{"formula": "BaB2Se4", "sg": "R-3c, rhombohedral", "xc": "ML-r²SCAN+rVV10 shifted to the HSE06 gap", "n_c(589 nm)": 2.15}
{"formula": "ScMnAsO", "sg": "P4/nmm", "case": "(001) surface, from the bulk band edges", "xc": "ML-r²SCAN+U", "CBM depth below vacuum [eV]": 4.08}
{"formula": "Cr2Rh", "sg": "P-3m1, trigonal", "xc": "ML-r2SCAN", "intensity reflection coefficient at 650 nm [%]": 63.3}
{"formula": "Mg8Ir2Bi", "sg": "Cm, monoclinic", "xc": "ML-r2SCAN", "imaginary dielectric function ε_2 (interband only) at 3 eV": 13.4}
{"formula": "Mn3Nb2B2Ir9Ru", "sg": "Pm, monoclinic", "xc": "ML-r2SCAN", "transport spin polarization [%]": 4}
{"formula": "K3AsS3 (potassium thioarsenite)", "sg": "P213, cubic", "xc": "ML-r2SCAN", "largest squared thickness coupling factor [%]": 0.14}
{"formula": "NaMgCl3", "sg": "P4/mbm", "xc": "ML-HSE06", "reflectance R (hν < E_g)": 0.0588}
{"formula": "AlRuCu", "sg": "Pnma", "xc": "ML-r2SCAN", "net magnetic moment μ [μB/atom]": 0.000}